Approximate values: calculated results with some random noise added.

Approximate DFT (r2SCAN) migration barrier (within the (0 1 0) plane) for vacancy-mediated indium diffusion on the hafnium sublattice in polar orthorhombic HfO2 (-5 charge state) (remark: The guest and the vacancy have formal charges of one sign, so they may repel, and be kept together only by the definition; The r2SCAN search in 96 sites also met a path whose top is at only about 2.2 eV): about 2.74 eV.
Within the approximate PBE0 approximation, the binding energy (positive if they attract) (C_O(+6) + Ca_Hf(-2) → C_O–Ca_Hf(+4)) for a carbon–calcium defect pair (C_O–Ca_Hf) in monoclinic HfO2 (P21/c) (remark: the host may rearrange around C_O–Ca_Hf(+4); the host may rearrange around C_O(+6); C_O(+6) may not be converged) takes the value about 3.30 eV.
Approximate r2SCAN+rVV10 with HSE06 band edges | a film of R-3 Ba2BiSbO6(0001) on Fm-3m Na2S(111) | valence offset (film less substrate) | about 0.83 eV
Method: approximate r2SCAN+rVV10; property: work of separation; structure: Fm-3m ZrO2(110) with a P63/mmc Mg3BN3(10-10) overlayer; value: about 1.9 J/m².
In approximate hybrid DFT (HSE06), the binding energy (positive if they attract) (between neutral defects) associated with a carbon–phosphorus defect pair (C_Ge–P_Ge) in diamond-cubic Ge is about -0.28 eV.
For the unrelaxed work of separation of the ZrC(100)/1L-SnSe2 contact, approximate r2SCAN+rVV10 yields 0.85 J/m².
The approximate DFT (r2SCAN) prediction for the shift of the band offsets (Si less Si0.75Ge0.25) of the Si/Si0.75Ge0.25(001) heterostructure with N replacing an interfacial Ge or Si atom (1.66×10¹⁴ atoms/cm²) (remark: another sort of site lies lower; the alloy is an ordered stand-in; a nearly equal site gives another shift) is about -0.03 eV.
The approximate hybrid DFT (HSE06) functional places the transition level below conduction band (0/-1) for a calcium–yttrium defect pair (Ca_Hf–Y_Hf) in monoclinic HfO2 (P21/c) (remark: the host may rearrange around Ca_Hf–Y_Hf(0); the host may rearrange around Ca_Hf–Y_Hf(-1)) at about 5.65 eV.
Note that the approximate HSE06 + SOC segregation energy from the bulk for sulfur incorporated in the film on the Si site surrounded by 2 Ti and 3 Si atoms (site 1) in wide sample 3 of silicon contacted with amorphous Ti0.50Si0.50 is about -2.47 eV.
Based on approximate hybrid DFT (HSE06), the metastable transition level below conduction band (-1/-2) for a hydrogen–hydrogen defect pair (H_i–H_i) in bixbyite O3Y2 is estimated at about 3.69 eV.
Turning to the In0.5Al0.5P/In0.5Ga0.5P(001) heterostructure with an interfacial P atom replaced by Bi (0.78×10¹⁴ atoms/cm²), the approximate DFT (r2SCAN) segregation energy (from the interior of In0.5Al0.5P) amounts to about -0.2 eV.
When P213 RuSi(110) on Fd-3m Si(110) is treated with approximate r2SCAN+rVV10 with HSE06 band edges, the conduction offset (film less substrate) is about -0.48 eV.
In approximate hybrid DFT (HSE06), the partition energy (inside Si0.75Ge0.25 less inside Si) associated with the Si0.75Ge0.25/Si(001) heterojunction with O incorporated interstitially at the interface (1.69×10¹⁴ atoms/cm²) (remark: the alloy is an ordered stand-in; a nearly equal site gives another shift) is about 0.0 eV.
Checked the approximate DFT (r2SCAN) partition energy (inside Si0.75Ge0.25 less inside Si) for H as an interstitial at the interface of Si0.75Ge0.25 on Si(001) (1.69×10¹⁴ per cm²) (remark: the alloy is an ordered stand-in) and got about 0.0 eV.
With exchange and correlation described by approximate DFT (r2SCAN), the segregation energy (from the interior of Ge) for the GaAs/Ge(110) heterojunction with Cl incorporated interstitially at the interface (1.46×10¹⁴ atoms/cm²) is -0.35 eV.
System: the TiN(100)/1L-PbI2 contact (remark: this method failed a lab check: a barrier's change between two contacts, against spectra); functional: approximate r2SCAN+rVV10 with HSE06 band edges; electron barrier: -0.70 eV.
Q: What is the approximate hybrid DFT (HSE06) transition level below conduction band (0/-1) for an aluminum–boron defect pair (Al_Si–B_Si) in 4H-CSi (P63mc)? A: 2.8 eV.
For the upper bound on the migration barrier (in all three dimensions) of interstitial arsenic diffusion in monoclinic O2Zr (-1 charge state), approximate DFT (r2SCAN) yields about 2.59 eV.
